A fitted model's guesses (not simulated directly):

We ran ML-r²SCAN on Cs2O2 (Immm) and found that its electronic part of the relative permittivity at the r²SCAN level is 2.96.

We ran ML-r2SCAN, quasi-harmonic to first order on Hf2RuRh (Fm-3m) and found that its direction-averaged linear expansion coefficient αL(300 K) computed with the r2SCAN functional is 7.9 ×10⁻⁶ K⁻¹.

When a two-layer FeS slab is calculated with ML-r2SCAN+rVV10 (remark: this method failed a lab check), the work of separation is 0.329 J/m^2.

We ran ML-r²SCAN on Pt3Mg/HfO2 (remark: a learned potential made the glass) and found that its ideal work of separation with unrelaxed surfaces is 2.36 J/m^2.

When Zr and Ru on each other's sites in ZrRuZn11 (C2/m) (charge: 0) is calculated with ML-r²SCAN, the defect formation energy E_form of a closely spaced antisite pair is 1.62 eV.

We ran ML-r2SCAN+rVV10 with HSE06 band edges on the Sb self-interstitial in Sr3GaSb3 (Cmce) (under the most favorable growth conditions for the defect) (remark: further charges may be stable) and found that its defect formation energy at mid-gap is 2.10 eV.

When crystalline NbTaC2/HfO2, with 2 interfacial O atoms per nm² is calculated with ML-r²SCAN (remark: a learned potential made the glass), the ideal work of separation with unrelaxed surfaces is 3.49 J/m^2.

We ran ML-r2SCAN+rVV10 with HSE06 band edges on a film of tetragonal WSi2(001) on cubic GaP(100), lattice match 2 (remark: this method failed a lab check) and found that its n-type Schottky barrier is 1.49 eV.

We ran ML-r²SCAN on Ca7Ti16Sn3C10N2 (Pmna) and found that its predicted energy gap is 0.00 eV.

We ran ML-r²SCAN on the Al(Ir) alloy at 700 K and found that its intergranular segregation free energy is -0.62 eV.

When Cu2As on Si(001) is calculated with ML-r²SCAN, the interface energy per unit area is 0.46 J/m^2.

We ran ML-r2SCAN+rVV10 on a-Ta41In19S40 (remark: a learned potential made the glass) and found that its modulus of elasticity in tension is 77 GPa.

When La25Ti (P6_3/m) is calculated with ML-r²SCAN, the bulk elastic modulus is 22.6 GPa.

When a film of tetragonal CoSn2(110) on zinc-blende AlSb(100), lattice match 2 is calculated with ML-r2SCAN+rVV10 with HSE06 band edges (remark: this method failed a lab check), the n-type Schottky barrier is 1.11 eV.

We ran ML-HSE06 on PbCrPaO6 (P312) and found that its high-frequency dielectric constant is 5.09.

When Y3Al8Zn12Si4Pd6 (110) (P4/nmm) is calculated with ML-r²SCAN, the specific surface energy is 1.30 J/m^2.

We ran an ML model of a dielectric-dependent hybrid + SOC on the junction between β-Al0.5In0.25Ga1.25O3 and β-AlGa0.75In0.25O3, strained to β-Ga2O3 (010) (remark: this method failed a lab check) and found that its ΔEv (β-Al0.5In0.25Ga1.25O3 relative to β-AlIn0.25Ga0.75O3) is 0.18 eV.

When Zr(TeO3)2 (100) (P4_12_12) (from the bulk band edges) is calculated with ML-r2SCAN+rVV10, the VBM depth below vacuum is 6.92 eV.

We ran ML-r²SCAN on Ti6AlSnO (Pmn21) and found that its predicted energy gap is 0.00 eV.

When the (0001) surface of Al2Co3Ge (P-3m1) is calculated with ML-r²SCAN, the specific surface energy is 1.89 J/m^2.

We ran ML-r2SCAN+rVV10 on Cs2PaYSe6 (C2/m) and found that its electron effective mass m* is 8.4 mₑ.

We ran ML-r²SCAN on BiMg2VO6 (Pnma) and found that its ε(0) is 12.0.

We ran ML-r2SCAN+rVV10 on a film of tetragonal YSi2(001) on hexagonal Al5C3N(0001) (remark: this method failed a lab check) and found that its work of separation is 0.78 J/m^2.

We ran ML-HSE06 on the (001) surface of GdYO3 (Pnma) (from the bulk band edges) and found that its VBM depth below vacuum is 6.13 eV.

When monolayer MoSSe (Se side down) supported on NbSe2 is calculated with ML-r2SCAN+rVV10, the work of separation without relaxation is 0.32 J/m^2.

When a B-on-Sb substitution in Bi3SbO7 (P-1) is calculated with ML-HSE06 (remark: further charges may be stable), the charge-state transition level (1+/0) referenced to the VBM is 0.66 eV.

We ran ML-r²SCAN on Er2GeSi2 (Immm) and found that its G is 59 GPa.

We ran ML-PBEsol on the (10-13) surface of LaCuSi (P63/mmc) and found that its E_vac − EF is 3.00 eV.

We ran ML-r²SCAN on Dy4ZnIn3 (P4/mmm) and found that its enthalpy of formation is -0.56 eV/atom.

When PbSn/Al2O3 is calculated with ML-r²SCAN (remark: a learned potential made the glass; this method failed a lab check), the effective metal work function is 4.20 eV.

We ran ML-r²SCAN on a-SiO2/a-HfO2 (oxide layer: 75% Al + 25% Sc) (remark: a learned potential made the glass; this method failed a lab check; the HfO2 is largely crystalline) and found that its ΔVth is 0.070 V.

We ran ML-r²SCAN on Cu5Ge (C2/m) and found that its bare plasma frequency ωpl is 7.64 eV.